Values estimated by a neural network for real and hypothetical materials (not simulated directly).

BaNi2TeO6 (P1, No. 1) by ML-r2SCAN+U and HSE06 -> magnitude of dh 3.52 pC/N
SrCaBeP2 (Cmc21) by ML-r2SCAN -> magnitude of dh 6.33 pC/N
MgAlTi(PO4)3 (R3c, No. 161) by ML-r2SCAN+U and HSE06 -> magnitude of dh 0.59 pC/N
CuV3O8 (P1) by ML-r2SCAN+U and HSE06 -> magnitude of dh 7.76 pC/N
CdGaSbSe (R3m) by ML-r2SCAN+rVV10 and r2SCAN -> magnitude of dh 0.63 pC/N
BaTl5O7F3 (Cmc21, No. 36) by ML-r2SCAN -> magnitude of dh 1.76 pC/N
Zn2Ge2SbP3 (C2, No. 5) by ML-r2SCAN+rVV10 and r2SCAN -> magnitude of dh 0.43 pC/N
Ga4GeSe7 (Pc) by ML-r2SCAN+rVV10 and r2SCAN -> magnitude of dh 1.56 pC/N
Ni2YSbO6 (R3) by ML-r2SCAN+U and HSE06 -> magnitude of dh 2.53 pC/N
MgCaSi2N4 (I-4) by ML-r2SCAN -> magnitude of dh 0.06 pC/N
Nd3CuGeS7 (P63, No. 173) by ML-r2SCAN -> magnitude of dh 2.91 pC/N
La4O4SeTe2 (Amm2) by ML-r2SCAN -> magnitude of dh 0.89 pC/N